Estimates, from a fitted model

For each compound: ML-estimated heat of formation [eV/atom]; ML-estimated volume per atom [Å^3]
Pd$_4$U$_{12}$S$_7$ | -1.04 21.0
Eu2Po3F12 | -2.83 15.93
PuFe$_{10}$Cr$_2$ | 0.01 12.84
CoGe$_2$U | -0.49 17.18
U$_3$Ni$_3$WO$_{15}$ | -2.56 12.28
PuF$_2$ | -3.80 15.49
Yb$_3$PaO$_7$ | -3.84 13.75
ThPd$_8$ | -0.47 16.25